Surrogate-model predictions

ML-predicted r2SCAN+rVV10 run on HfO₂(10-1) [P2₁/c] on MgSiN₂(100) [Pna2₁] finished: work of separation = 2.53 J/m²
ML-predicted r2SCAN+rVV10 run on Fm-3m Rh(111) on R-3m Ti8C5(01-15) finished: work of separation = 4.58 J/m²
ML-predicted r2SCAN+rVV10 run on Cu₃NbSe₄(100) [P-43m] on NdS₂(010) [P2₁/c] finished: work of separation = 0.97 J/m²
ML-predicted r2SCAN+rVV10 run on P6/mmm HfB2(10-11) on Cmcm BaPd(010) finished: work of separation = 1.76 J/m²
ML-predicted r2SCAN+rVV10 run on ZrRu(111) [Pm-3m] on YGa₂(0001) [P6/mmm] finished: work of separation = 3.69 J/m²
ML-predicted r2SCAN+rVV10 run on CaO₂(001) [I4/mmm] on ZnF₂(110) [P4₂/mnm] finished: work of separation = 0.63 J/m²
ML-predicted r2SCAN+rVV10 run on TaS₂(0001) [P6₃/mmc] on BeS(111)A [F-43m] (remark: this method failed a lab check: work of separation) finished: work of separation = 0.7 J/m²
ML-predicted r2SCAN+rVV10 run on PtF₄(010) [Fdd2] on InSe(0001) [R3m] finished: work of separation = 0.43 J/m²